{"compound": "PbIn2S4", "space_group": "Cmcm", "method": "ML-r2SCAN", "energy of formation [eV/atom]": -0.70}
{"compound": "Sn3Ir2PtO11", "space_group": "Ama2, #40", "method": "ML-r2SCAN+rVV10", "energy of formation [eV/atom]": -1.35}